Predictions of a model fitted to DFT for real and hypothetical materials:

amorphous SiO₂–HfO₂ dielectric stack incorporating a layer of Po–Gd–O with cation fractions of 75% Po and 25% Gd | ML-r²SCAN (remark: a learned potential made the glass; this method failed a lab check; the HfO2 is largely crystalline) | threshold shift: -0.795 V
ZrLa–a-HfO₂ interface | ML-r²SCAN (remark: a learned potential made the glass) | unrelaxed work of separation: 3.01 J/m²
Hf₂Mg₆Zr₄Zn₃S₁₅ (#160) | ML-HSE | predicted band gap: 0.08 eV
amorphous Ta0.6Tm0.4O2.1 on GaN | ML-r2SCAN with hybrid band edges (remark: a learned potential made the glass; this method failed a lab check; 4f levels left out) | electron barrier: 1.56 eV
SiRh₂Os (#63) | ML-GGA-PBEsol | bulk modulus: 288 GPa
lithium selenide (#109), substitutional Nd on the Li site, at the defect's most favorable μ limit | ML-r2SCAN with HSE06 band edges (remark: further charges may be stable) | formation energy with Fermi level in mid gap: 1.14 eV
Ca₁₂Sn₅Te₁₀S₁₂ (#160) | ML-r²SCAN | shear modulus: 17.2 GPa
KPa(PO₄)₂ (#147) | ML-r²SCAN | electron effective mass: 23.0 electron masses
Pd3AgAu (C2/m), (010) surface | ML-r²SCAN | work function: 4.98 eV
glassy gallium lanthanum tantalum oxide (Ga₀.₆₁La₀.₂₂Ta₀.₁₇O₁.₆₇) | ML-HSE (remark: a learned potential made the glass) | predicted gap with tail states: 4.78 eV
HfPd3 on AlSb(110) | ML-r2SCAN with HSE06 band edges (remark: this method failed a lab check) | electron barrier: 0.96 eV
Na3SrLaCu4Te6 (Pnma) | ML-HSE06 with spin-orbit coupling where it matters | electron effective mass: 0.55 electron masses
V₃Sn–a-Al₂O₃ interface | ML-r²SCAN (remark: a learned potential made the glass; this method failed a lab check) | effective work function: 4.17 eV
Ge3InPuS2 (R-3m), (0001) surface | an ML model of the study of adsorption in HSE06 (starting from r2SCAN's structures) | adsorption energy of S by HSE06: 0.54 eV
Sr19SiAs10S2 (P63/mmc), (11-24) surface | ML-r²SCAN | surface energy: 0.68 J/m²
C₁₆H₁₉OP (#7) | ML-r2SCAN+rVV10 | bulk modulus: 10.3 GPa
SrY4CuSi8O24 (C2/c) | ML-HSE | electronic permittivity: 2.81
Mg31WC48 (Cm) | ML-r²SCAN | hole mass: 3.18 m_e
glassy zirconium tantalum oxide (Zr₀.₇₅Ta₀.₂₅O₂.₁₂₅) | ML-r2SCAN+rVV10 (remark: a learned potential made the glass) | Young's modulus: 129 GPa
ZrTl₂Te₂SeO₄ (#2) | ML-HSE | predicted band gap: 0.83 eV
Hf2Co (I4/mmm) | ML-PBEsol + SOC | phonon-limited resistivity at 300 K: 25.8 μΩ cm
TaCrCoPd6 (Cmme) | ML-r²SCAN | predicted band gap: 0.00 eV
amorphous La45Si41Ta14 oxide | ML-r²SCAN (remark: a learned potential made the glass) | predicted gap with tail states: 4.33 eV
Ba₃Ho₂O₆ (#139) | ML-r²SCAN | electronic permittivity by r2SCAN: 3.89